# ML estimates (not simulated directly)

Os(0001)–Al2SiO5(101) interface by ML-r2SCAN+rVV10 with HSE06 band edges => electron barrier 3.09 eV